Estimates for ideal, clean interfaces

[ML-r2SCAN+rVV10] cubic LaPd3(110)/hexagonal BaAg5(0001): separation work = 2.52 J/m2
[ML-r2SCAN+rVV10] tetragonal CrO2(110)/rhombohedral RbHoS2(10-14) (remark: this method failed a lab check: work of separation): separation work = 0.93 J/m2
[ML-r2SCAN+rVV10] tetragonal WSi2(001)/cubic ErSb(100): separation work = 1.68 J/m2
[ML-r2SCAN+rVV10] orthorhombic IrGe(011)/wurtzite-derived Mg2PN3(100) (remark: this method failed a lab check: work of separation): separation work = 1.61 J/m2
[ML-r2SCAN+rVV10] CoAl(110) on rutile-type GeO2(100) (remark: this method failed a lab check: a work of adhesion's change between two substrates): ideal work of separation (W_sep) = 1.58 J/m2
[ML-r2SCAN+rVV10] hexagonal MoC(11-20)/γ′-Cu3Al(021): separation work = 3.18 J/m2
[ML-r2SCAN+rVV10] cubic RbI(100)/cubic MgS(100): separation work = 0.28 J/m2
[ML-r2SCAN+rVV10] tetragonal FePt(001)/cubic Co2MnSi(111): separation work = 4.84 J/m2
[ML-r2SCAN+rVV10] cubic CaF2(111)/monoclinic BiVO4(11-1): separation work = 0.45 J/m2
[ML-r2SCAN+rVV10] I4/mcm Ta2B(101) on I-42d AgGaSe2(101) (remark: this method failed a lab check: work of separation): separation work = 2.56 J/m2
[ML-r2SCAN+rVV10] α2-Ti3Al(10-10)/cubic LaZn(110): separation work = 2.57 J/m2
[ML-r2SCAN+rVV10] α-Ti3AlC2(0001)/perovskite GdScO3(100) (remark: this method failed a lab check: work of separation): separation work = 2.73 J/m2
[ML-r2SCAN+rVV10] rhombohedral InF3(01-12)/monoclinic ScAl3N4(010) [wurtzite (11-20)]: separation work = 2.56 J/m2
[ML-r2SCAN+rVV10] Pt(111) on NbO(110) (remark: this method has passed no lab check, and failed one on pairs that react): ideal work of separation (W_sep) = 3.92 J/m2
[ML-r2SCAN+rVV10] cubic HfRu(110)/orthorhombic NbB(001): separation work = 4.82 J/m2
[ML-r2SCAN+rVV10] tetragonal Ta2Se(001)/cubic CsPbBr3(100) (remark: this method failed a lab check: work of separation): separation work = 0.34 J/m2